Values estimated by a neural network for materials that may not exist (not first-principles results)

Within ML-DFT (r2SCAN), lorándite TlAsS₂ is found to have a constant-volume specific heat (Cv, 298 K) of 0.269 J/(g K). Within ML-DFT (r2SCAN), SrAl₂Cd₂ in P3̄m1 is found to have a constant-volume specific heat (Cv, 298 K) of 0.325 J/(g K). In₃Ga₅HfO₁₄ in P321 was studied in ML-DFT (r2SCAN), where its constant-volume specific heat (Cv, 298 K) equals 0.398 J/(g K). Within ML-DFT (r2SCAN), CsCN7 in P212121 is found to have a constant-volume specific heat (Cv, 298 K) of 0.518 J/(g K). UFe3Ni3B3 in P4/mmm was studied in ML-DFT (r2SCAN), where its constant-volume specific heat (Cv, 298 K) equals 0.342 J/(g K). Within ML-r2SCAN+rVV10, BaMgS₂ in R3̄m is found to have a constant-volume specific heat (Cv, 298 K) of 0.413 J/(g K). Within ML-DFT (r2SCAN), K₂Ca₃Al₂Cl₁₄ in I2₁3 is found to have a constant-volume specific heat (Cv, 298 K) of 0.654 J/(g K). Within ML-DFT (r2SCAN), Y₆Ni₅Te₆S₃ in Pmn2₁ is found to have a constant-volume specific heat (Cv, 298 K) of 0.280 J/(g K).